## W in Pm-3n, dilute Y solute
ML-r²SCAN results
solution energy relative to the elemental solute: 2.9 eV

## monoclinic Sr2ScMoO6 in No. 14
ML-r2SCAN+U results
electron band mass: 0.9 m0

## amorphous SiO2/HfO2 with an oxide layer of 50% La and 50% Mo
ML-r²SCAN results
remark: a learned potential made the glass; this method failed a lab check; the HfO2 is largely crystalline
threshold voltage shift: -0.44 V

## orthorhombic CoB4 in No. 58
ML-r²SCAN results
direction-averaged coefficient of linear thermal expansion (CLTE) at 300 K: 7 10⁻⁶/K

## β-(AlxIn1−x)2O3 (x = 0.75)/β-Al1.25In0.5Ga0.25O3 heterojunction on β-Al1.25Ga0.75O3(010)
an ML model of a dielectric-dependent hybrid with spin–orbit coupling results
remark: this method failed a lab check
ΔEv (β-Al1.5In0.5O3 relative to β-Al1.25In0.5Ga0.25O3): -0.1 eV

## Nb/N-terminated diamond(001) Schottky junction
ML-r²SCAN results
energy per unit interface area: 1.7 J m⁻²

## amorphous Si70Y24Sr6 oxide
ML-r2SCAN+rVV10 results
remark: a learned potential made the glass
modulus of elasticity in tension: 75 GPa

## Ge11S14 in Amm2
ML-r²SCAN results
hole effective mass mp*: 0.9 m0

## 1L-MoSe2/Mg(10-10)
ML-r2SCAN+rVV10 results
unrelaxed W_sep: 0.5 J m⁻²

## tetragonal LaSeBr in No. 129, (201)-oriented surface, from the bulk band edges
ML-HSE results
ionization energy: 6.1 eV

## TaP(001)/tetragonal GeO2(100) contact, coincidence cell 3
ML-r2SCAN+rVV10 with HSE06 band edges results
remark: this method failed a lab check
barrier height ΦBn: 0.0 eV

## monoclinic Ac3FeGa2O9 in No. 15, (100)-oriented surface
ML-r2SCAN+U results
ionization energy: 5.1 eV

## AgGeTeS in Cm
ML-r2SCAN+rVV10 results
G-modulus: 13 GPa

## Hg0.375Zn0.625S0.625Se0.375/GaAs1−xSbx (x = 0.6875) heterojunction on ZnSe(110)
ML-HSE06 with spin–orbit coupling results
remark: this method failed a lab check
ΔEv (Hg0.375Zn0.625S0.625Se0.375 relative to GaAs0.3125Sb0.6875): -1.6 eV

## orthorhombic IrAs2O5 in No. 60
ML-r2SCAN+rVV10 results
predicted VBM–CBM gap: 0.0 eV

## monoclinic Sr3Fe2SeO9 in No. 12
ML-HSE results
predicted VBM–CBM gap: 2.6 eV

## triclinic Ti3Fe4BiP4O20 in No. 2, (100)-oriented surface, from the bulk band edges
ML-r2SCAN+U results
ionization energy: 4.9 eV

## Zr in P63/mmc, dilute Si solute
ML-r²SCAN results
solution energy relative to the elemental solute: -1.0 eV

## monoclinic NaAl3O5 in No. 12, (100)-oriented surface
ML-r2SCAN+rVV10 results
ionization energy: 5.9 eV

## Ti0.9B0.1O1.95/4H-SiC interface
ML-r2SCAN with hybrid band edges results
remark: a learned potential made the glass; this method failed a lab check
conduction-band offset ΔEc (Ti0.9B0.1O1.95 relative to 4H-SiC): -0.3 eV

## Fe7Cu2Ir in P4/nmm, (102) surface
ML-RPBE results
H adsorption energy (RPBE): -0.6 eV

## CaCd2P2(10-11) covered by Ni3N(0001)
ML-r2SCAN+rVV10 results
remark: this method failed a lab check
work of separation (WoS): 2.0 J m⁻²

## Pt15GaB16 in Cm
ML-HSE results
predicted VBM–CBM gap: 0.0 eV

## tetragonal GaAg3Zn4 in No. 123
ML-r²SCAN results
predicted VBM–CBM gap: 0.0 eV